Machine-learning estimates, not calculations

compound; functional; work of separation W_sep [J m⁻²]
P-4m2 InGaSb2(001) [zincblende (100)] on P63/mmc MnTe(10-10); ML-estimated r2SCAN+rVV10; 0.5